# Approximate values from a learned model for known or invented materials (not calculations)

Crystal	Functional	Remark	ΔE$_{f}$ [eV atom⁻¹]
a-La-Zr-Hf-O (cation ratio La:Zr:Hf = 53:29:18)	ML-r2SCAN+rVV10	a learned potential made the glass	-3.74
a-Si$_{32.7}$Mg$_{1.7}$O$_{62.3}$N$_{3.3}$	ML-r2SCAN+rVV10	a learned potential made the glass	-2.84
a-Si$_{23.3}$B$_{11.8}$Al$_{5.7}$O$_{32}$N$_{27.2}$	ML-r2SCAN+rVV10	a learned potential made the glass	-1.94
a-ITZO (In:Zn:Sn = 44:29:27)	ML-r2SCAN+rVV10	a learned potential made the glass	-1.72
amorphous germanium-arsenic-antimony-tellurium (39 at.% Ge, 16 at.% As, 18 at.% Sb and 27 at.% Te)	ML-r2SCAN+rVV10	a learned potential made the glass	0.10
amorphous germanium-arsenic-sulfur (20 at.% Ge, 39 at.% As and 41 at.% S)	ML-r2SCAN+rVV10	a learned potential made the glass	-0.09
a-Sn-In-Ge-Ga-O (cation ratio Sn:In:Ge:Ga = 49:20:16:15)	ML-r2SCAN+rVV10	a learned potential made the glass	-1.78
a-Al-Ta-Nb-O (cation ratio Al:Ta:Nb = 60:33:7)	ML-r2SCAN+rVV10	a learned potential made the glass	-3.11
amorphous gallium-germanium-selenium (13 at.% Ga, 67 at.% Ge and 20 at.% Se)	ML-r2SCAN+rVV10	a learned potential made the glass	0.00
amorphous sodium-carbon (55 at.% Na and 45 at.% C, 2.710 g/cm3)	ML-r2SCAN+rVV10	a learned potential made the glass	0.06
amorphous Si35Zr35Ta30 oxide	ML-r2SCAN+rVV10	a learned potential made the glass	-3.19
amorphous iron-nickel-boron alloy (74 at.% Fe, 15 at.% Ni and 11 at.% B)	ML-r2SCAN	a learned potential made the glass	0.07
a-Ga$_{40.8}$Sr$_{4}$O$_{34.7}$N$_{20.4}$	ML-r2SCAN+rVV10	a learned potential made the glass	-1.52
amorphous silver-arsenic-selenium (3 at.% Ag, 47 at.% As and 50 at.% Se)	ML-r2SCAN+rVV10	a learned potential made the glass	0.00
amorphous germanium-silicon-tellurium (26 at.% Ge, 14 at.% Si and 60 at.% Te)	ML-r2SCAN+rVV10	a learned potential made the glass	0.05
amorphous cobalt-yttrium-silicon-phosphorus (41 at.% Co, 7 at.% Y, 7 at.% Si and 45 at.% P)	ML-r2SCAN	a learned potential made the glass	-0.47
amorphous tungsten-aluminum alloy (83 at.% W and 17 at.% Al)	ML-r2SCAN	a learned potential made the glass	0.32
amorphous Zr61Al33Bi6 oxide	ML-r2SCAN+rVV10	a learned potential made the glass	-3.42
amorphous Bi91Al9 oxynitride with 34% N	ML-r2SCAN+rVV10	a learned potential made the glass	-1.04
a-Si-Ca-Zr-O (cation ratio Si:Ca:Zr = 66:21:13)	ML-r2SCAN+rVV10	a learned potential made the glass	-3.15
Si–Nb–B–O–N glass (29.2 at.% Si, 5.5 at.% Nb, 2.2 at.% B, 37.8 at.% O and 25.2 at.% N)	ML-r2SCAN+rVV10	a learned potential made the glass	-2.07
amorphous phosphorus-tellurium-sulfur (14 at.% P, 16 at.% Te and 70 at.% S)	ML-r2SCAN+rVV10	a learned potential made the glass	0.01
amorphous Sn46In31As12Zn11 oxide	ML-r2SCAN+rVV10	a learned potential made the glass	-1.75
amorphous Si53Sr18La15Nb14 oxide	ML-r2SCAN+rVV10	a learned potential made the glass	-3.17
amorphous iron-aluminum-silicon-carbon (49 at.% Fe, 6 at.% Al, 27 at.% Si and 18 at.% C)	ML-r2SCAN	a learned potential made the glass	0.12
a-(Al$_{0.85}$B$_{0.15}$)$_{2}$O$_{3}$	ML-r2SCAN+rVV10	a learned potential made the glass	-3.11
amorphous germanium-silicon-tellurium-sulfur (23 at.% Ge, 6 at.% Si, 50 at.% Te and 21 at.% S)	ML-r2SCAN+rVV10	a learned potential made the glass	-0.09
a-Hf$_{23}$La$_{8.9}$Lu$_{5.2}$O$_{54}$N$_{8.8}$	ML-r2SCAN+rVV10	a learned potential made the glass	-3.45
amorphous W-doped SrO (9 cation % W)	ML-r2SCAN+rVV10	a learned potential made the glass	-2.92
amorphous arsenic-tellurium-selenium (16 at.% As, 9 at.% Te and 75 at.% Se)	ML-r2SCAN+rVV10	a learned potential made the glass	0.06
amorphous manganese-silicon-boron (13 at.% Mn, 70 at.% Si and 17 at.% B, 2.267 g/cm3)	ML-r2SCAN+rVV10	a learned potential made the glass	0.23
amorphous iron-hafnium-boron alloy (54 at.% Fe, 37 at.% Hf and 9 at.% B)	ML-r2SCAN	a learned potential made the glass	-0.02